MnNbSn4Ta (Imm2) | ML-r2SCAN meta-GGA | transport spin polarization 2 %
IrV2O6 (P42/mnm) | ML-r2SCAN meta-GGA | transport spin polarization 97 %
CoNi2Zn (I4/mmm) | ML-r2SCAN meta-GGA | transport spin polarization 70 %
Ni3P6Th2Y2 (Pm-3m) | ML-r2SCAN meta-GGA | transport spin polarization 0 %